Hf (hafnium) (P63/mmc, no. 194), dilute Au solute by ML-r2SCAN → heat of solution from its element -0.46 eV
V (vanadium) (Pm-3n, no. 223), dilute Sn solute by ML-r2SCAN → heat of solution from its element -0.45 eV
P (phosphorus) (R-3m, no. 166), dilute Ni solute by ML-r2SCAN+rVV10 → heat of solution from its element 0.43 eV
Bi (bismuth) (P63/mmc, no. 194), dilute As solute by ML-r2SCAN → heat of solution from its element 0.35 eV